A fitted model's guesses for materials that may not exist

ML-DFT-r2SCAN predicts that melt-quenched amorphous Ni$_{70}$Al$_{11}$Nb$_{14}$Ta$_5$ (remark: a learned potential made the glass) has a formation energy of -0.20 eV/atom.
ML-r2SCAN+rVV10 predicts that glassy Zr$_{31}$Si$_{32}$Te$_{22}$Se$_{15}$ (remark: a learned potential made the glass) has a formation energy of -0.58 eV/atom.
ML-r2SCAN+rVV10 gives amorphous Ba56Ta20Zr20Si4 oxide (remark: a learned potential made the glass) a formation energy of -3.32 eV/atom.
ML-DFT-r2SCAN gives amorphous Co70Fe11Zr15P4 (remark: a learned potential made the glass) a formation energy of -0.07 eV/atom.
ML-DFT-r2SCAN gives melt-quenched amorphous Zr$_{29}$Ca$_{37}$Hf$_{29}$Cu$_5$ (remark: a learned potential made the glass) a formation energy of 0.24 eV/atom.
ML-DFT-r2SCAN predicts that melt-quenched amorphous Ni$_{85}$B$_{11}$Mo$_4$ (remark: a learned potential made the glass) has a formation energy of 0.05 eV/atom.
ML-r2SCAN+rVV10 gives glassy Si$_{0.54}$Al$_{0.39}$B$_{0.07}$O$_{0.608}$N$_{0.774}$ (remark: a learned potential made the glass) a formation energy of -1.91 eV/atom.
ML-DFT-r2SCAN predicts that glassy Fe$_{74}$N$_{12}$Cr$_{14}$ (remark: a learned potential made the glass) has a formation energy of 0.12 eV/atom.
ML-r2SCAN+rVV10 gives glassy Ge$_{32}$In$_{12}$S$_{33}$Hf$_{23}$ (remark: a learned potential made the glass) a formation energy of -0.66 eV/atom.
ML-r2SCAN+rVV10 predicts that glassy Ge$_{23}$Sb$_{34}$Te$_{32}$S$_{11}$ (remark: a learned potential made the glass) has a formation energy of 0.03 eV/atom.
ML-r2SCAN+rVV10 predicts that glassy Ga$_{16}$Ge$_{26}$Se$_{45}$Te$_{13}$ (remark: a learned potential made the glass) has a formation energy of -0.27 eV/atom.
ML-DFT-r2SCAN gives amorphous W81La19 (remark: a learned potential made the glass) a formation energy of 0.52 eV/atom.
ML-DFT-r2SCAN gives melt-quenched amorphous Co$_{67}$P$_{13}$Zr$_{13}$B$_7$ (remark: a learned potential made the glass) a formation energy of -0.22 eV/atom.
ML-r2SCAN+rVV10 gives glassy P$_{38}$Te$_{47}$S$_{15}$ (remark: a learned potential made the glass) a formation energy of 0.11 eV/atom.
ML-r2SCAN+rVV10 gives glassy Si$_{47}$B$_{53}$ (mass density 2.435 g cm⁻³) (remark: a learned potential made the glass) a formation energy of 0.31 eV/atom.
ML-DFT-r2SCAN gives melt-quenched amorphous Co$_{61}$Ga$_{24}$Sc$_{15}$ (remark: a learned potential made the glass) a formation energy of -0.12 eV/atom.
ML-r2SCAN+rVV10 predicts that glassy Sc$_{0.56}$Hf$_{0.44}$O$_{0.499}$N$_{0.814}$ (remark: a learned potential made the glass) has a formation energy of -2.52 eV/atom.
ML-r2SCAN+rVV10 predicts that glassy Zr$_{0.61}$Si$_{0.23}$Bi$_{0.16}$O$_{1.62}$N$_{0.2}$ (remark: a learned potential made the glass) has a formation energy of -2.98 eV/atom.
ML-r2SCAN+rVV10 gives glassy As$_{29}$Sb$_8$S$_{63}$ (remark: a learned potential made the glass) a formation energy of -0.08 eV/atom.
ML-DFT-r2SCAN predicts that melt-quenched amorphous Mo$_{45}$B$_{20}$Co$_{20}$Y$_{15}$ (remark: a learned potential made the glass) has a formation energy of 0.08 eV/atom.
ML-DFT-r2SCAN predicts that amorphous Fe77Al12Zr11 (remark: a learned potential made the glass) has a formation energy of 0.01 eV/atom.
ML-r2SCAN+rVV10 predicts that glassy Si$_{64}$B$_{24}$N$_{12}$ (mass density 2.320 g cm⁻³) (remark: a learned potential made the glass) has a formation energy of 0.08 eV/atom.
ML-DFT-r2SCAN gives melt-quenched amorphous Fe$_{83}$B$_{12}$Ga$_5$ (remark: a learned potential made the glass) a formation energy of 0.06 eV/atom.
ML-r2SCAN+rVV10 predicts that glassy Sb$_{24}$As$_{20}$Te$_{46}$S$_{10}$ (remark: a learned potential made the glass) has a formation energy of 0.03 eV/atom.